Properties predicted by machine learning for possibly hypothetical materials

Ge4S3Se (P-1), nitrogen substituting for sulfur (N_S) / ML-r²SCAN+rVV10 with HSE06 band edges (remark: further charges may be stable) / charge-state transition level (0/-) referenced to the VBM 0.2 eV
Li2AcInSe4 (P3121), Se vacancy / ML-hybrid DFT (HSE06) (remark: further charges may be stable) / charge-state transition level (0/-) referenced to the VBM 2.7 eV
Li2MgSi (P-43m), molybdenum substituting for magnesium (Mo_Mg) / ML-r²SCAN with HSE06 band edges (remark: further charges may be stable) / charge-state transition level (0/-) referenced to the VBM 0.3 eV
film of crystalline TaTc on Al2O3 / ML-DFT (r2SCAN) (remark: a learned potential made the glass; this method failed a lab check) / effective work function 4.2 eV
a-Ge0.83Hf0.13Ga0.04Ox / ML-r²SCAN+rVV10 (remark: a learned potential made the glass) / mass density ρm 4.4 g/cc
rubidium polyphosphate (RbPO3) (Cmcm), (061) facet / ML-DFT (r2SCAN) / E_surf 0.3 J/m^2
hexagonal Sc5Ge3 (10-10)/orthorhombic AlInN2 (010) [wurtzite (10-10)] / ML-r²SCAN+rVV10 (remark: this method failed a lab check) / separation work 3.1 J/m^2
orthorhombic Ge2ON2 (100)/tetragonal Sr4P2O (101) / ML-r²SCAN+rVV10 (remark: this method failed a lab check) / separation work 2.5 J/m^2